Surrogate-model predictions

I41/a ZrGeO4(112) on I41/amd YPO4(100) was studied in ML-r2SCAN+rVV10, where its interface separation energy equals 1.9 J m⁻². Within ML-r2SCAN+rVV10, hexagonal PrBr3(11-20) covered by hexagonal SrPd5(0001) (remark: this method failed a lab check: work of separation) is found to have an interface separation energy of 0.7 J m⁻². rhombohedral BiI3(0001) covered by rhombohedral Pd20Te7(11-20) was studied in ML-r2SCAN+rVV10 (remark: this method failed a lab check: work of separation), where its interface separation energy equals 0.6 J m⁻². tetragonal CuInS2(103) covered by α-Al(111) was studied in ML-r2SCAN+rVV10 (remark: this method failed a lab check: work of separation), where its interface separation energy equals 1.3 J m⁻². orthorhombic HfGeTe4(010) covered by rhombohedral BaTiO3(11-20) was studied in ML-r2SCAN+rVV10, where its interface separation energy equals 0.4 J m⁻². monoclinic La2Si2O7(100) covered by hexagonal WC(10-10) was studied in ML-r2SCAN+rVV10 (remark: this method failed a lab check: work of separation), where its interface separation energy equals 0.7 J m⁻². Within ML-r2SCAN+rVV10, TiSi2(001) (Cmcm) covered by α-W(110) is found to have an interface separation energy of 4.3 J m⁻². Within ML-r2SCAN+rVV10, CoAl(110) deposited on WSi2(001) (remark: this method has passed no lab check, and failed one on pairs that react) is found to have a work of interfacial separation per unit area of 3.8 J m⁻². Sr(001) on LiTaO3(11−20) (lithium niobate structure) was studied in ML-r2SCAN+rVV10 (remark: this method failed a lab check: a work of adhesion's change between two substrates), where its work of interfacial separation per unit area equals 1.3 J m⁻². Within ML-r2SCAN+rVV10, Ni(001) deposited on B-terminated ScB2(11−21) (remark: this method has passed no lab check, and failed one on pairs that react) is found to have a work of interfacial separation per unit area of 4.9 J m⁻². Within ML-r2SCAN+rVV10, Fm-3m Pt(100) on P63/mmc K3As(0001) (remark: this method failed a lab check: work of separation) is found to have an interface separation energy of 1.3 J m⁻². cubic HfPdSn(100) covered by MoSi2-type TaNi2(112) was studied in ML-r2SCAN+rVV10 (remark: this method failed a lab check: work of separation), where its interface separation energy equals 3.8 J m⁻².